Output of a DFT surrogate for known or invented materials:

We ran ML-DFT (r2SCAN) on orthorhombic PrNiGe3 (Cmmm) and found that its colour CIELAB (L*) is 77.3.

We ran ML-DFT (r2SCAN) on Mg2Au9Cd (P4/mmm) and found that its colour CIELAB (L*) is 84.4.

We ran ML-DFT (r2SCAN) on orthorhombic Ta6Cu6SnGeAu4 (Cmcm) and found that its colour CIELAB (L*) is 78.7.

We ran ML-DFT (r2SCAN) on rhombohedral KRh2PdGa4 (R-3m) and found that its colour CIELAB (L*) is 77.3.

When orthorhombic Sc6NbRh5 (Immm) is calculated with ML-DFT (r2SCAN), the colour CIELAB (L*) is 75.3.

When rhombohedral CaRh2Zn (R3m) is calculated with ML-DFT (r2SCAN), the colour CIELAB (L*) is 77.8.

We ran ML-DFT (r2SCAN) on orthorhombic Al10Zn12Ga5 (Cmcm) and found that its colour CIELAB (L*) is 91.9.

When tetragonal Hf3Pt12Ga (P4/mmm) is calculated with ML-DFT (r2SCAN), the colour CIELAB (L*) is 80.7.

When Sm3Cu3Si2Hg (P-62m) is calculated with ML-DFT (r2SCAN), the colour CIELAB (L*) is 75.4.

When orthorhombic Ga6Ru5 (Immm) is calculated with ML-DFT (r2SCAN), the colour CIELAB (L*) is 75.9.

When Mn6RhAs2 (P-62m) is calculated with ML-DFT (r2SCAN), the colour CIELAB (L*) is 75.8.

We ran ML-r2SCAN+rVV10 on rhombohedral MgSn3Se4 (R-3m) and found that its colour CIELAB (L*) is 78.0.

When trigonal Pd2SiS3 (P-3m1) is calculated with ML-DFT (r2SCAN), the colour CIELAB (L*) is 66.9.

When orthorhombic AuRuRhPd (Pmmm) is calculated with ML-DFT (r2SCAN), the colour CIELAB (L*) is 89.8.

We ran ML-r2SCAN+rVV10 on hexagonal SrTiTe3 (P6_3/mmc) and found that its colour CIELAB (L*) is 63.1.

When hexagonal LaHf4SnC2 (P-6m2) is calculated with ML-DFT (r2SCAN), the colour CIELAB (L*) is 76.0.

We ran ML-DFT (r2SCAN) on tetragonal CeYZn2Ga4Cu2 (I-4m2) and found that its colour CIELAB (L*) is 78.7.

When monoclinic LaMgSn (Pc) is calculated with ML-DFT (r2SCAN), the colour CIELAB (L*) is 75.8.

When tetragonal BaMg2Al2 (I4/mmm) is calculated with ML-DFT (r2SCAN), the colour CIELAB (L*) is 79.6.

When tetragonal ScZnSnIrAu2 (I4_1md) is calculated with ML-DFT (r2SCAN), the colour CIELAB (L*) is 77.5.

When tetragonal ScMg4Sn3 (P4/mmm) is calculated with ML-DFT (r2SCAN), the colour CIELAB (L*) is 80.2.

When monoclinic ZnIn4GaAg16 (C2/m) is calculated with ML-DFT (r2SCAN), the colour CIELAB (L*) is 90.8.

We ran ML-DFT (r2SCAN) on monoclinic Ca4Sc2Sn5 (P2/m) and found that its colour CIELAB (L*) is 76.3.

We ran ML-DFT (r2SCAN) on monoclinic YAg2In2 (C2/m) and found that its colour CIELAB (L*) is 80.6.